Within ML-r²SCAN, a neutral O vacancy in Ba7LaIn4Ta4O24 (P-42m) (O-rich) is found to have a formation energy E_f of 4.47 eV. Within an ML model of a dielectric-dependent hybrid with spin–orbit coupling, β-In0.25Ga1.75O3/β-AlGaO3 on β-Al0.25Ga1.75O3(001) (remark: this method failed a lab check) is found to have a valence band offset (β-In0.25Ga1.75O3 relative to β-AlGaO3) of 0.13 eV. Within ML-r²SCAN, ordered Li4Ba1.5Ca1.5Si2N6 (P2) is found to have a high-frequency dielectric constant ε∞ (r2SCAN) of 4.99. Within ML-r²SCAN, SiSnOx glass (Si:Sn = 69:31) (remark: a learned potential made the glass) is found to have a DC dielectric constant of 5.98. A vacant N site in C5H5MoBrN3O3 (P21212) was studied in ML-r2SCAN+rVV10 with HSE06 band edges (remark: further charges may be stable), where its (1+/0) donor level above the valence band equals 0.89 eV. Fe vacancy (Va_Fe) diffusion in Fe3Pd (Pm-3m) (path: the easiest) was studied in ML-r2SCAN on a learned potential's paths, where its migration barrier Em equals 0.63 eV. amorphous Si69Mg16Ca8Fe7 oxynitride with 23% N was studied in ML-r2SCAN+rVV10 (remark: a learned potential made the glass), where its energy of formation ΔEf equals -2.50 eV/atom. Within ML-r2SCAN+rVV10 with HSE06 band edges, SnS monolayer contacted by AuIn2(111) (remark: this method failed a lab check) is found to have a Schottky barrier to the conduction band of 0.83 eV. Within ML-r²SCAN, the largely disordered Y3Ru/a-HfO2 interface, interfacial oxygen 4.5 nm⁻² (remark: a learned potential made the glass; this method failed a lab check) is found to have an effective gate work function φm,eff of 3.36 eV. Si0.86Al0.12Ca0.02Ox glass was studied in ML-r²SCAN (remark: a learned potential made the glass), where its DC dielectric constant equals 4.23. YF3(010) with an Al3Sc(111) overlayer was studied in ML-r2SCAN+rVV10 with HSE06 band edges, where its Schottky barrier to the conduction band equals 3.18 eV. a film of Rh2P on Ge(110) was studied in ML-r2SCAN with HSE06 band edges (remark: this method failed a lab check), where its Schottky barrier to the conduction band equals 0.51 eV. Li2AgSbS4 (I-42m) was studied in ML-r²SCAN, where its effective mass of holes equals 1.49 mₑ. MgCuAu4Zn2 (Pmma) was studied in ML-r²SCAN, where its ΔEf equals -0.28 eV/atom. Within ML-r2SCAN+rVV10, a neutral vacant S site in C2H8TlGeAsS4 (P21) (μ_S at the S-rich limit) is found to have a formation energy E_f of 1.25 eV. a RuSi(110)/InGaSb2(100) [zincblende (110)] heterostructure was studied in ML-r2SCAN+rVV10 with HSE06 band edges, where its valence band offset (RuSi relative to InGaSb2) equals 0.19 eV.